ML estimates for real and hypothetical materials

Within ML-r2SCAN+rVV10 with HSE06 band edges, Rh (111)/baddeleyite-structured ZrO2 (111) is found to have an electron barrier of 1.85 eV.
Ni(111) on CaWO4(112) (scheelite structure) was studied in ML-r2SCAN+rVV10 with HSE06 band edges, where its electron barrier equals 1.42 eV.
Within ML-r2SCAN+rVV10 with HSE06 band edges, Ru(0001) on Li2O(111) (antifluorite structure) is found to have an electron barrier of 5.19 eV.
Within ML-r2SCAN+rVV10 with HSE06 band edges, Ru (0001)/zinc blende-structured SiC (110) is found to have an electron barrier of 0.75 eV.
La (001)/MgAl2O4 (001) was studied in ML-r2SCAN+rVV10 with HSE06 band edges, where its electron barrier equals 1.77 eV.
Na(110) on LiF(110) (rock salt structure) was studied in ML-r2SCAN+rVV10 with HSE06 band edges, where its electron barrier equals 4.33 eV.
CuAu(101) on PbF2(111) (fluorite structure) was studied in ML-r2SCAN+rVV10 with HSE06 band edges, where its electron barrier equals 2.51 eV.
Bi (0001)/Sc2Si2O7 (110) was studied in ML-r2SCAN+rVV10 with HSE06 band edges, where its electron barrier equals 2.08 eV.
Within ML-r2SCAN+rVV10 with HSE06 band edges, Nb (110)/Sr-terminated SrZrO3 (101) is found to have an electron barrier of 0.84 eV.
Within ML-r2SCAN+rVV10 with HSE06 band edges, Cr (110)/Al-terminated LiAlO2 (101) is found to have an electron barrier of 2.72 eV.
Bi (0001)/YF3 (111) was studied in ML-r2SCAN+rVV10 with HSE06 band edges, where its electron barrier equals 4.25 eV.
TiN (001)/tetragonal zirconia-structured HfO2 (101) was studied in ML-r2SCAN+rVV10 with HSE06 band edges, where its electron barrier equals 1.64 eV.
Within ML-r2SCAN+rVV10 with HSE06 band edges, Au (111)/Al2SiO5 (001) is found to have an electron barrier of 4.22 eV.
Within ML-r2SCAN+rVV10 with HSE06 band edges, Ti(0001) on KCl(001) (rock salt structure) is found to have an electron barrier of 1.21 eV.
RuAl (110)/TiO2-terminated BaTiO3 (001) was studied in ML-r2SCAN+rVV10 with HSE06 band edges, where its electron barrier equals 0.11 eV.
Re (0001)/SrF2 (110) was studied in ML-r2SCAN+rVV10 with HSE06 band edges, where its electron barrier equals 3.70 eV.
CuAu (101)/ZnTiO3 (0001) was studied in ML-r2SCAN+rVV10 with HSE06 band edges, where its electron barrier equals 2.28 eV.
Ir (001)/LaPO4 (010) was studied in ML-r2SCAN+rVV10 with HSE06 band edges, where its electron barrier equals 4.26 eV.
Within ML-r2SCAN+rVV10 with HSE06 band edges, NiAl (110)/Ta2O5 (111) is found to have an electron barrier of 0.85 eV.
CoAl(110) on MgAl2O4(001) (spinel structure) was studied in ML-r2SCAN+rVV10 with HSE06 band edges, where its electron barrier equals 3.35 eV.
Within ML-r2SCAN+rVV10 with HSE06 band edges, Ag (001)/CaZrO3 (001) is found to have an electron barrier of 2.01 eV.
Within ML-r2SCAN+rVV10 with HSE06 band edges, Rh (111)/Zr-terminated CaZrO3 (010) is found to have an electron barrier of 2.71 eV.
Within ML-r2SCAN+rVV10 with HSE06 band edges, Cu3Au (111)/KBr (110) is found to have an electron barrier of 2.47 eV.
Within ML-r2SCAN+rVV10 with HSE06 band edges, Au(001) on BaWO4(101) (scheelite structure) is found to have an electron barrier of 3.65 eV.